Estimated by a model fitted to DFT

Compound, Space group, System, Functional, Result
zinc-blende Si0.5Ge0.5, "F-43m, #216", "pair made of a substitutional sulfur impurity at the silicon site and a silicon vacancy (SSi–VSi), modeled as an ordered alloy", ML-estimated HSE, binding energy for neutral pair from neutral constituents (energy cost of separating the pair) 1.7 eV
corundum (alumina), -, pair made of a substitutional copper impurity at the aluminum site and a substitutional silicon impurity at the aluminum site (CuAl–SiAl), estimated HSE, binding energy for Cu_Al′ + Si_Al• -> (Cu_Al-Si_Al)× (energy cost of separating the pair) 0.73 eV
h-boron nitride, "P6_3/mmc, #194", pair made of a substitutional hafnium impurity at the boron site and iron at an interstitial site (Hf_B–Fe_i), ML-HSE, binding energy for Hf_B• + Fe_i× -> (Hf_B-Fe_i)• (energy cost of separating the pair) 1.12 eV
IGZO, "P2/m, #10", "pair made of a gallium-on-oxygen antisite defect and a zinc vacancy (GaO–VZn), modeled as an ordered alloy", surrogate HSE, binding energy for Ga_O••• + V_Zn× -> (Ga_O-V_Zn)••• (energy cost of separating the pair) 5.45 eV
m-hafnium oxide, -, pair made of a substitutional zirconium impurity at the hafnium site and hydrogen at an interstitial site (Zr_Hf–H_i), ML-estimated HSE, binding energy for Fermi energy at mid-gap (energy cost of separating the pair) 0.01 eV
molybdenite (molybdenum disulfide), "P6_3/mmc, #194", pair made of a substitutional chlorine impurity at the sulfur site and cobalt at an interstitial site (Cl_S–Co_i), estimated HSE, binding energy for Cl_S• + Co_i• -> (Cl_S-Co_i)•• (energy cost of separating the pair) -0.41 eV
wurtzite AlN, P63mc, Si on Al's site next to Sn on Al's site, ML-estimated HSE, binding energy for Si_Al′ + Sn_Al′ -> (Si_Al-Sn_Al)′′ (energy cost of separating the pair) 1.04 eV
rutile SnO2, P42/mnm, Ni on Sn's site next to Si on Sn's site, estimated HSE, binding energy for Ni_Sn′ + Si_Sn× -> (Ni_Sn-Si_Sn)′ (energy cost of separating the pair) 0.35 eV
α-quartz silica, "P3_221, #154", pair made of a substitutional aluminum impurity at the silicon site and a substitutional cadmium impurity at the silicon site (AlSi–CdSi), surrogate HSE, binding energy for Al_Si• + Cd_Si• -> (Al_Si-Cd_Si)•• (energy cost of separating the pair) 1.07 eV
monoclinic zirconia, -, pair made of a substitutional tungsten impurity at the zirconium site and beryllium at an interstitial site (W_Zr–Be_i), ML-HSE, binding energy for W_Zr′ + Be_i× -> (W_Zr-Be_i)′ (energy cost of separating the pair) 0.64 eV
wurtzite GaN, P63mc, Re on Ga's site next to interstitial Be, ML-predicted HSE, binding energy for Re_Ga•• + Be_i•• -> (Re_Ga-Be_i)•••• (energy cost of separating the pair) -1.74 eV
cuprous oxide, "Pn-3m, #224", pair made of a substitutional aluminum impurity at the copper site and a substitutional titanium impurity at the copper site (AlCu–TiCu), ML-HSE, binding energy for neutral pair from neutral constituents (energy cost of separating the pair) -0.06 eV